# Output of a DFT surrogate for possibly hypothetical materials (not calculations)

## monoclinic zinc molybdenum oxide Zn₃Mo₂O₉ [P2₁/m, no. 11], hydrogen interstitial
ML-HSE results
remark: further charges may be stable
trap depth E_c − E_t (0/-): 0.47 eV

## CaSnS2 [R-3m]
ML-r2SCAN+rVV10 results
m_e* along c: 0.58 m0

## C11H12Cl2N2S2 [Fdd2]
ML-r2SCAN+rVV10 shifted to the HSE06 gap results
refractive index n in the crystallographic c direction at λ = 589 nm: 1.90

## CuCr4P8 [F-43m]
ML-r2SCAN+rVV10 results
Poisson's ratio ν: 0.271